Estimates for ideal, clean interfaces

Within ML-r2SCAN+rVV10, Pm-3n Mo3Ga(110) on I-42d CuBS2(101) (remark: this method failed a lab check: work of separation) is found to have a work of separation of 3.14 J m-2. I4/mcm Ba3SiO5(112) on 4H SiC(11-20) was studied in ML-r2SCAN+rVV10, where its work of separation equals 0.45 J m-2. the Hf2Si (001)/Cu2GeSe3 (010) interface was studied in ML-r2SCAN+rVV10 (remark: this method failed a lab check: work of separation), where its work of separation equals 3.22 J m-2. the TiSi2 (111) [Fddd]/GaO2H (100) interface was studied in ML-r2SCAN+rVV10 (remark: this method failed a lab check: work of separation), where its work of separation equals 0.52 J m-2. Within ML-r2SCAN+rVV10, the WC (10-10)/ZrIr3 (110) interface is found to have a work of separation of 5.24 J m-2. the HfSiS (001)/NaF (100) interface was studied in ML-r2SCAN+rVV10 (remark: this method failed a lab check: work of separation), where its work of separation equals 0.28 J m-2. P21/c Pd7Se2(10-1) on I41/amd In2S3(001) was studied in ML-r2SCAN+rVV10 (remark: this method failed a lab check: work of separation), where its work of separation equals 1.19 J m-2. the HfRu (110)/LaCrO3 (100) interface was studied in ML-r2SCAN+rVV10 (remark: this method failed a lab check: work of separation), where its work of separation equals 3.1 J m-2.